According to ML-HSE06+SOC, GaAs0.8125Sb0.1875/In0.3125Ga0.6875P on Si0.75Ge0.25(001) (remark: this method failed a lab check) has a conduction band offset of In0.3125Ga0.6875P with respect to GaAs0.8125Sb0.1875 of 0.14 eV.

At the ML-HSE06+SOC level, In0.5625Ga0.4375As/MgS0.9375Se0.0625 on In0.4375Al0.5625As0.5P0.5(001) (remark: this method failed a lab check) shows a conduction band offset of MgS0.9375Se0.0625 with respect to In0.5625Ga0.4375As of 1.08 eV.

At the ML-HSE06+SOC level, Si0.625Ge0.375/Sn on Si0.875Sn0.125(110) (remark: this method failed a lab check) shows a conduction band offset of Sn with respect to Si0.625Ge0.375 of -0.02 eV.

At the ML-HSE06+SOC level, In0.6875Ga0.3125As0.1875P0.8125/CdS0.375Se0.5Te0.125 on GaAs(001) (remark: this method failed a lab check) shows a conduction band offset of CdS0.375Se0.5Te0.125 with respect to In0.6875Ga0.3125As0.1875P0.8125 of -0.40 eV.

At the ML-HSE06+SOC level, Al0.0625Ga0.9375As/In0.9375Al0.0625P on Cd0.625Mg0.375S(110) (remark: this method failed a lab check) shows a conduction band offset of In0.9375Al0.0625P with respect to Al0.0625Ga0.9375As of 0.19 eV.

According to ML-HSE06+SOC, In0.3125Al0.6875N/Mg0.375Cd0.25Zn0.375O on Al0.25Ga0.75N(0001) (remark: this method failed a lab check) has a conduction band offset of Mg0.375Cd0.25Zn0.375O with respect to In0.3125Al0.6875N of -0.25 eV.

At the ML-HSE06+SOC level, Zn0.625Cd0.375S/MgS0.875Se0.125 on Si0.25Ge0.75(001) (remark: this method failed a lab check) shows a conduction band offset of MgS0.875Se0.125 with respect to Zn0.625Cd0.375S of 0.85 eV.

According to ML-HSE06+SOC, In0.375Al0.625As0.5625P0.4375/In0.125Al0.875As on GaAs(001) (remark: this method failed a lab check) has a conduction band offset of In0.125Al0.875As with respect to In0.375Al0.625As0.5625P0.4375 of -0.03 eV.